- chromia (0001) [R-3c] covered by boron nitride (100) [F-43m]: ML-r2SCAN+rVV10 with HSE06 band edges valence offset (film less substrate) 1.47 eV
- AgLa(CO3)2 [P63/m], (12-31) surface: ML-r2SCAN+rVV10 surface energy 0.63 J/m2
- Br8Nb3Ta [P-3m1]: ML-r2SCAN+U+rVV10 and HSE06 static dielectric constant 7.2
- tungsten diboride–zinc sulfide (001) interface: ML-r2SCAN interface energy 1.64 J/m²
- BiNb2O3 [P4/mmm], (100) surface plane: ML-r2SCAN surface energy 0.93 J/m2
- sodium bromide (100) [Fm-3m] covered by rubidium fluoride (100) [Fm-3m], lattice match 3: ML-r2SCAN+rVV10 with HSE06 band edges valence offset (film less substrate) -1.98 eV
- AlGaSe2Si2 [R-3m]: ML-r2SCAN mean lattice thermal conductivity with one isotope of each element at 300 K by the Boltzmann equation in r2SCAN 23.7 W/(m K)
- Al8In10MgP20Si [P1], (110) surface plane: ML-r2SCAN+rVV10 surface energy 0.97 J/m2
- Al0.625Ga0.375As/In0.375Ga0.625As0.8125Sb0.1875 on InP(001): ML-HSE06 with spin–orbit coupling (remark: this method failed a lab check) hole barrier from the first layer into the second -0.40 eV
- CrNiO9P2Zn [P4/nbm]: ML-r2SCAN+U predicted band gap 1.35 eV
- AlCoF6In [P312], (0001) surface plane, from the bulk band edges: ML-HSE06 ionization potential 6.36 eV
- palladium (111)/ruthenium diboride (110) interface: ML-r2SCAN+rVV10 (remark: this method failed a lab check) work of separation 4.13 J/m²
- MgSc2S4 (magnesium scandium sulfide) [Cm], Va_Sc migration, ion charge: 2, path: the easiest: ML-HSE06 on a learned potential's paths migration barrier 1.15 eV
- AlF6Fr2Na [R-3m]: ML-r2SCAN shear modulus 19.6 GPa
- β-Al0.75Ga1.25O3/β-In0.25Ga1.75O3 on β-Al1.25Ga0.75O3(010): an ML model of a dielectric-dependent hybrid with spin–orbit coupling (remark: this method failed a lab check) electron barrier from the first layer into the second -1.14 eV
- Cu3In [P-6m2], (0001) surface: ML-r2SCAN+rVV10 work function 4.57 eV
- titanium disulfide/single-layer hafnium diselenide contact: ML-r2SCAN+rVV10 with HSE06 band edges (remark: this method failed a lab check) electron barrier 1.03 eV
- NH4La(C2O4)2 [P21/c]: ML-r2SCAN+rVV10 shear modulus 19.2 GPa
- Rb2ZnTe2 [Ibam]: ML-r2SCAN and r2SCAN+rVV10 static dielectric constant 7.7
- O8Sc3Zn3 [P-3], Zn-site Mg (MgZn): ML-r2SCAN with HSE06 band edges (remark: further charges may be stable) transition level above valence band (0/-1) 2.46 eV
- amorphous Ti0.8Sc0.2O1.9 on monolayer MoTe2: ML-r2SCAN with hybrid band edges (remark: a learned potential made the glass; this method failed a lab check) electron barrier 0.13 eV
- RbS8Sb5 [Pa-3]: ML-r2SCAN and r2SCAN+rVV10 electronic permittivity 8.1
- amorphous (Al2O3)0.25(MgO)0.375(SiO2)0.375: ML-HSE06 (remark: a learned potential made the glass) predicted gap with tail states 5.26 eV
- HgxCd1−xTe (x = 0.625)/Hg0.375Cd0.625S0.3125Te0.6875 heterojunction, strained to CdTe (110): ML-HSE06 with spin–orbit coupling (remark: this method failed a lab check) hole barrier from the first layer into the second 0.21 eV
- Sn4AsSe3 [I4/mmm]: ML-r2SCAN+rVV10 bulk modulus 59 GPa
- Mg2S15Sn2 [Cmc21]: ML-r2SCAN+rVV10 shear modulus 11.6 GPa
- AsH2O4Rb [Pna21], 300 K: ML-r2SCAN isotopically pure lattice thermal conductivity 0.81 W/(m K)
- Ge4Mg3Ti4W7Zn3 [I4mm], pair of Ge_W and W_Ge antisite defects, charge: 0: ML-r2SCAN energy to exchange two nearby atoms 0.64 eV
- Bi4O9Sb2 [Aem2]: ML-G0W0 with spin-orbit coupling predicted band gap 2.78 eV
- sodium tantalate/LaAlxSc1−xO3 (x = 0.25) heterojunction, strained to Ba0.5Sr0.5ZrO3 (001): an ML model of a dielectric-dependent hybrid with spin–orbit coupling (remark: this method failed a lab check) hole barrier from the first layer into the second 0.14 eV
- NaBTeO5 [C2/c], interstitial H: an ML model of the study of a defect (r2SCAN+rVV10, against HSE06's band edges) (remark: further charges may be stable) defect's formation energy in mid-gap, under the growth that favours it 0.18 eV
- Al3NiTa2 [P63/mmc]: ML-r2SCAN formation energy -0.51 eV/atom